Estimated by a model fitted to DFT

formula & theory & remark & work of separation [J/m^2] \\
\hline
Ni$_2$Si (001) [Pnma] with a Lu (0001) [P6$_3$/mmc] overlayer & estimated r²SCAN+rVV10 & - & 4.1 \\
BP (100) [F$\bar{4}$3m] with a V$_3$Si (100) [Pm$\bar{3}$n] overlayer & estimated r²SCAN+rVV10 & this method failed a lab check: work of separation & 4.8 \\
Cmce Ga(111) on I4/mcm Ni2B(110) & estimated r²SCAN+rVV10 & - & 3.8 \\
Mo$_5$Si$_3$ (110) [I4/mcm] with a V$_5$Si$_3$ (110) [I4/mcm] overlayer & estimated r²SCAN+rVV10 & - & 5.9 \\
Pm-3m Ni3Si(110) on R-3m CuInO2(11-20) & estimated r²SCAN+rVV10 & this method failed a lab check: work of separation & 2.6 \\
Cu$_3$Al (100) [Pmmn] with a SrMg (111) [Pm$\bar{3}$m] overlayer & estimated r²SCAN+rVV10 & - & 2 \\
interface between Cd (0001) and rutile-type IrO$_2$ (101) & estimated r²SCAN+rVV10 & this method has passed no lab check, and failed one on pairs that react & 1.7 \\
CoSn$_2$ (101) [I4/mcm] with a TbAs (100) [Fm$\bar{3}$m] overlayer & estimated r²SCAN+rVV10 & - & 1 \\
Mg$_3$NF$_3$ (100) [Pm$\bar{3}$m] with a PtGeSe (100) [Pca2$_1$] overlayer & estimated r²SCAN+rVV10 & - & 1.1 \\
PrAlO$_3$ (01$\bar{1}$2) [R$\bar{3}$c] with a ZrSiSe (001) [P4/nmm] overlayer & estimated r²SCAN+rVV10 & this method failed a lab check: work of separation & 0.7 \\
interface between Ru (0001) and ζ-Fe2N-type V$_2$C (110) & estimated r²SCAN+rVV10 & this method has passed no lab check, and failed one on pairs that react & 5.2 \\
BaSrTi$_2$O$_6$ (110) [I4mm] [perovskite (100)] with a TaN (10$\bar{1}$0) [P$\bar{6}$m2] overlayer & estimated r²SCAN+rVV10 & this method failed a lab check: work of separation & 1.8 \\
BiAlO$_3$ (11$\bar{2}$0) [R3c] with a Ta$_2$C (01$\bar{1}$1) [P$\bar{3}$m1] overlayer & estimated r²SCAN+rVV10 & this method failed a lab check: work of separation & 3.1 \\
BaSnO$_3$ (100) [Pm$\bar{3}$m] with a KAuO$_2$ (010) [Pmmm] overlayer & estimated r²SCAN+rVV10 & - & 0.7 \\
P4/nmm LaOF(001) on Pa-3 RuTe2(100) & estimated r²SCAN+rVV10 & - & 0.7 \\
W (110) [Im$\bar{3}$m] with a Nb$_5$Ge$_3$ (101) [I4/mcm] overlayer & estimated r²SCAN+rVV10 & - & 4.7 \\